Approximate values from a learned model for real and hypothetical materials (not calculations).

ML-r²SCAN+U run on orthoferrite FeO3Tm(001) surface, from the bulk band edges (remark: 4f levels left out) finished: ionization potential = 5.7 eV
ML-r2SCAN meta-GGA run on AlAu4In (C2/m) finished: formation enthalpy = -0.2 eV atom⁻¹